Rough figures, taken from calculations and perturbed at random

When a La_Hf substitution next to a Si_Hf substitution in ferroelectric orthorhombic HfO2 is calculated with approximate HSE06, the binding energy, neutral complex from neutral partners is 0.98 eV.